Estimates, from a fitted model

# ML-estimated melting point [K]; ML-estimated modulus of elasticity [gigapascals]; ML-estimated thermal conductivity κ [W/mK]; ML-estimated average volume per atom [Å³]; ML-estimated hardness [GPa]
Nb5Ir4, 2247 297 11 16.09 9.6
Cs3Na9PrCr3Cl24, 875 25.6 0.64 26.2 1.16
Cu0.1Ag0.9I, 715 18.4 0.24 32.8 0.385
CaIr11, 2502 419 52 14.99 5.0
Mg0.85Fe0.15O, 2211 266 7.5 9.56 8.9
Cs2MoBr6, 844 16.0 0.67 34.0 0.98
NaSiNO, 1603 156 7.2 11.78 7.6
MnCdO3, 1560 167 3.3 10.87 7.9